These calculated values have been blurred a little, so none is exact.

Estimated E_bind (energy released on pairing) for Al_Zn^{+1} + Ga_Zn^{+1} → (Al_Zn-Ga_Zn)^{+2} for the complex formed by aluminum at the zinc position and gallium at the zinc position in B4 zinc oxide (approximate HSE): about -0.84 eV.
In approximate r²SCAN, the E_bind (energy released on pairing) for Cd_Ga^{-1} + Sc_Ga^{0} → (Cd_Ga-Sc_Ga)^{-1} associated with the complex formed by cadmium at the gallium position and scandium at the gallium position in wurtzite gallium nitride (P63mc, hexagonal) is about -0.23 eV.
The approximate HSE value of the E_bind (energy released on pairing) for Va_Si^{0} + F_i^{-1} → (Va_Si-F_i)^{-1} for a vacancy of Si next to interstitial F in zinc-blende SiGe (F-43m, an ordered alloy) (remark: v_Si–F_i(-1) can rearrange into a lower defect; F_i can rearrange into a lower defect) is about 1.50 eV.
Modelling the complex formed by an oxygen interstitial and an oxygen interstitial in beta-silicon nitride (P63/m, hexagonal) (remark: O_i–O_i(-4) may not be converged; O_i–O_i can rearrange into a lower defect; the host may rearrange around O_i(-2)) with approximate r²SCAN, one finds that the E_bind (energy released on pairing) for O_i^{-2} + O_i^{-2} → (O_i-O_i)^{-4} is -1.44 eV.
When Ag on Zn's site next to S on O's site in wurtzite ZnO (P63mc) is treated with approximate HSE, the E_bind (energy released on pairing) for n-type limit, EF = Ec is 0.36 eV.
For the complex formed by carbon at the oxygen position and a vacant oxygen site in monoclinic hafnium oxide, we find the approximate HSE E_bind (energy released on pairing) for C_O^{-2} + Va_O^{+2} → (C_O-Va_O)^{0} to be 2.2 eV.
When Zn on Al's site next to a vacancy of N in wurtzite AlN (P63mc) is treated with approximate r²SCAN, the E_bind (energy released on pairing) for Zn_Al^{-1} + Va_N^{+2} → (Zn_Al-Va_N)^{+1} is 1.8 eV.
The approximate HSE result for the E_bind (energy released on pairing) for Hf_Si^{0} + Va_Si^{0} + h⁺ → (Hf_Si-Va_Si)^{+1} of the complex formed by hafnium at the silicon position and a vacant silicon site in alpha-quartz silica (P3221, trigonal) (remark: a lower state of Hf_Si–v_Si(+1) may be missing; Hf_Si–v_Si can rearrange into a lower defect) is 3.3 eV.
For a system consisting of C on O's site next to Li on Ga's site in β-Ga2O3 (C2/m), the approximate PBE0 E_bind (energy released on pairing) for C_O^{+4} + Li_Ga^{-2} → (C_O-Li_Ga)^{+2} is 4.73 eV.
Density functional theory with approximate r²SCAN puts the E_bind (energy released on pairing) for Al_Hf^{0} + In_Hf^{0} → (Al_Hf-In_Hf)^{0} for the complex formed by aluminum at the hafnium position and indium at the hafnium position in monoclinic hafnium oxide (remark: the host may rearrange around Al_Hf–In_Hf(0)) at 0.74 eV.
For the complex formed by fluorine at the oxygen position and a vacant oxygen site in C-type yttrium oxide, we find the approximate PBE0 E_bind (energy released on pairing) for F_O^{+1} + Va_O^{+1} → (F_O-Va_O)^{+2} to be about -0.07 eV.
For S on C's site next to interstitial C in 4H-SiC (P63mc) (remark: S_C–C_i(+3) is lower with its parts further apart; the host may rearrange around S_C–C_i(+3)), we find the approximate HSE E_bind (energy released on pairing) for p-type limit, EF = Ev to be about -2.9 eV.
